# Values estimated by a neural network for known or invented materials (not first-principles results)

CdS(10-10) (P63mc) grown on CdTe(110) (F-43m)
functional: ML-r2SCAN+rVV10 with HSE06 band edges
conduction-band edge of CdS above that of CdTe: 0.0 eV

MgO(100) (Fm-3m) grown on HfZrO4(001) (P-1) [baddeleyite (001)]
functional: ML-r2SCAN+rVV10 with HSE06 band edges
conduction-band edge of MgO above that of HfZrO4: 1.6 eV

BiO2(111) (C2/c) grown on YOF(0001) (R-3m)
functional: ML-r2SCAN+rVV10 with HSE06 band edges
conduction-band edge of BiO2 above that of YOF: -4.6 eV

CaO(100) (Fm-3m) grown on SrMg2Bi2(10-11) (P-3m1)
functional: ML-r2SCAN+rVV10 with HSE06 band edges
conduction-band edge of CaO above that of SrMg2Bi2: 1.2 eV